A fitted model's guesses for real and hypothetical materials (not first-principles results).

fcc copper(110)/tetragonal zirconia(100); ML-r2SCAN+rVV10 with HSE06 band edges (remark: this method failed a lab check); electron barrier 1.73 eV
In0.0625Al0.9375As0.875Sb0.125/Si1−xGex (x = 0.9375) interface grown on InP(001); ML-HSE06 + spin-orbit coupling (remark: this method failed a lab check); electron barrier from the first layer into the second -0.43 eV
TiPt3Sb5 (P21/c); ML-PBEsol + spin-orbit coupling; resistivity at 300 K 54 μΩ cm
indium arsenide–a-Si0.6Ti0.4O2 interface; ML-r2SCAN with hybrid band edges (remark: a learned potential made the glass; this method failed a lab check); electron barrier 3.08 eV